K(110) on KBr(110) (rock salt structure) by ML-r²SCAN+rVV10 (remark: this method failed a lab check) -> reversible work per unit area to separate the interface into two free surfaces 0.19 J m⁻²
Cd3Si on amorphous SiO2 by ML-r²SCAN (remark: a learned potential made the glass) -> W_sep (unrelaxed) 0.21 J m⁻²
Dy₁₂Mn₅C₁₅ (space group P6̄2m) by ML-r²SCAN (remark: 4f levels left out) -> predicted bandgap 0.00 eV
K4P2O7 (space group P63/mmc) by ML-r²SCAN -> average lattice thermal conductivity κ_L at 300 K without isotope scattering (Boltzmann transport equation, r2SCAN) 0.85 W/mK
V₂Co₃Se₉ (space group R3̄) by ML-r²SCAN -> ω_p 1.26 eV
Ra₆Mn₅O₁₆ (space group Cmce) by ML-r²SCAN+U and HSE06 -> high-frequency dielectric constant 4.60
SrCaZn2As3 (space group C2/m), interstitial Ge by an ML model of the study of a defect (r²SCAN, against HSE06's band edges) (remark: further charges may be stable) -> defect formation energy at mid-gap under the most favorable growth conditions 2.63 eV
Tl4RaSe7 (space group Pmn21), (110) surface by ML-r²SCAN+rVV10 -> specific surface energy 0.34 J m⁻²